Zn2OTe [I-42d]; ML-r2SCAN; isotope-pure κph at T = 300 K, averaged over directions (BTE, r2SCAN) 7.1 W/m·K
amorphous Ge18Ga34Te48; ML-r2SCAN with HSE06's shift (remark: a learned potential made the glass; this method failed a lab check); predicted optical band gap (Tauc) 0.83 eV
amorphous In19As19Se62; ML-r2SCAN+rVV10 (remark: a learned potential made the glass); Young's modulus 22.5 GPa
I4/mmm In(101) on Pnma LaBO3(100), fit 3; ML-r2SCAN+rVV10 (remark: this method failed a lab check); separation work 0.61 J/m2
LaTiNbO6 [P21/c]; ML-r2SCAN; mh 4.1 m_e
a-Hf0.68Al0.2Sc0.12O0.736N0.736; ML-r2SCAN with HSE06's shift (remark: a learned potential made the glass; this method failed a lab check); predicted optical band gap (Tauc) 3.37 eV
GeSi2N4 [P63/m]; ML-r2SCAN; high-frequency dielectric constant 4.27
(001)-oriented Ni5Mg3B surface [Pmc21]; ML-r2SCAN; surface energy 1.59 J/m2
CdZrO3 [Pmc21]; ML-r2SCANh; high-frequency dielectric constant 4.56
strontium boroarsenate [Cm]; ML-r2SCAN; ΔEf -2.33 eV atom⁻¹
Al4Si3 [P-4m2]; ML-r2SCAN; ΔEf 0.10 eV atom⁻¹
Mn2K3LiCl9 [P-3m1]; ML-HSE06; predicted bandgap energy 0.00 eV
NiSn2Mo5O11 [P2/c]; ML-r2SCAN+U; K0 83 GPa
Hf7Mg4Si11O40 [R-3]; ML-r2SCAN, quasi-harmonic to first order; r2SCAN-calculated average linear thermal expansivity at T = 300 K 2.9 10⁻⁶/K
ZnZrBi [P4mm], (Bi_Zn + Zn_Bi) defect complex, charge: 0; ML-r2SCAN; energy cost of swapping two nearby atoms 1.32 eV
RbCaF3(100) [Pm-3m]/SnTe(100) [Fm-3m]; ML-r2SCAN+rVV10 with HSE06 band edges; valence-band edge of RbCaF3 above that of SnTe -5.30 eV
(10-10)-oriented FeMnNaF6 surface [P321], from the bulk band edges; ML-r2SCAN+U; ionization potential (IP) 6.72 eV
Ga2Ca3Cl2O13 [P-3]; ML-r2SCAN; isotope-pure κph at T = 300 K, averaged over directions (BTE, r2SCAN) 2.87 W/m·K
MnGeIr2S5 [Imma]; ML-r2SCAN; ΔEf -0.58 eV atom⁻¹
La2Se5 [C2]; ML-r2SCANh; εs 21.9
Ac4GaN5 [Cmc21], Ac and N on each other's sites, charge: 0; ML-r2SCAN; energy cost of swapping two nearby atoms 6.54 eV
amorphous Si37N36Ti27 oxide; ML-r2SCAN+rVV10 (remark: a learned potential made the glass); mass density ρm 3.01 g/cc
Ba2Si3S [P1]; ML-r2SCAN+rVV10; predicted bandgap energy 0.58 eV
CuAlSc2GeO7 [P-6m2]; ML-r2SCAN (remark: without LO-TO splitting); top zone-centre optical mode 799 cm-1
(101)-oriented copper cobaltite surface [I41/amd]; ML-r2SCAN; ionization potential (IP) 4.94 eV
CoSb3(110) [Im-3]/WS2(0001) [P63/mmc]; ML-r2SCAN+rVV10 with HSE06 band edges; valence-band edge of CoSb3 above that of WS2 0.82 eV
monolayer ZrS3 on Co(10-10); ML-r2SCAN+rVV10 with HSE06 band edges (remark: this method failed a lab check); n-type SBH 0.22 eV
largely disordered AlZr–a-Al2O3 interface; ML-r2SCAN (remark: a learned potential made the glass; this method failed a lab check); effective work function 3.63 eV
samarium formate [R3m]; ML-r2SCAN; ΔEf -1.56 eV atom⁻¹
Ga2SiS5 [Pc]; ML-GW (G0W0 from HSE06); predicted bandgap energy 4.15 eV
I4/mmm In(110) on Pm-3m Sr3SnO(110), fit 3; ML-r2SCAN+rVV10 (remark: this method failed a lab check); separation work 1.19 J/m2
PdMn3Nb2 [R-3m]; ML-r2SCAN; predicted bandgap energy 0.00 eV